Crystal	Space group	Method	Elastic stiffness C11 [GPa]
Bi₆Pb₂WO₁₄	Aea2	ML-r2SCAN	109
YNbCo₂Sb₂	Pmn2₁	ML-r2SCAN	248
Nd2PO2	P-3m1	ML-r2SCAN+rVV10	162
Ce2Sc3Si	R-3m	ML-r2SCAN	102
La₅AlSe₈	I-4	ML-r2SCAN+rVV10	119
Ti2NbFeCo2B7	P6/mmm	ML-r2SCAN	555
Cs₂AgZn(SHfN)₅	Pmn2₁	ML-r2SCAN	165
Al3YPt2O9	P-3m1	ML-r2SCAN	393